Machine-learning estimates, not calculations

Compound; Method; Remark; Separation work [J/m²]
nickel diantimonide (110)/Pd3Sn(110); estimated r²SCAN+rVV10; -; 2.7
titanium monoselenide (10-10)/Mo3Ge(100); estimated r²SCAN+rVV10; -; 2.6
Ibam Ba2ZnAs2(010) on P213 RuGe(100); estimated r²SCAN+rVV10; -; 1.9
YbPd(111)/yttrium monoselenide (100); estimated r²SCAN+rVV10; -; 1.8
lithium selenide (111)/RbLaO2(0001); estimated r²SCAN+rVV10; -; 0.3
indium monotelluride (100)/ZrIr3(100); estimated r²SCAN+rVV10; -; 2.6
nickel(100)/aluminum phosphide (100); estimated r²SCAN+rVV10; this method failed a lab check: work of separation; 3.6
Pm-3m NiAl(110) on P213 PtAl(100); estimated r²SCAN+rVV10; -; 2.9
I4/mmm TaNi2(001) on I41/amd TbVO4(110); estimated r²SCAN+rVV10; this method failed a lab check: work of separation; 1.6
lithium(110)/ZrRu(111); estimated r²SCAN+rVV10; -; 2.6
LaRh(010)/magnesium(0001); estimated r²SCAN+rVV10; -; 1.2
PtSb(10-10)/lanthanum scandate (001); estimated r²SCAN+rVV10; this method failed a lab check: work of separation; 0.8
Fddd TiSi2(111) on Pm-3m TiIr3(100); estimated r²SCAN+rVV10; -; 5
silver(100)/Ti3AlC(111); estimated r²SCAN+rVV10; -; 2.8
Fm-3m Co2MnAl(100) on Fm-3m Li2O(111); estimated r²SCAN+rVV10; this method failed a lab check: work of separation; 1
CoGa(110)/yttrium tetraboride (100); estimated r²SCAN+rVV10; -; 2.5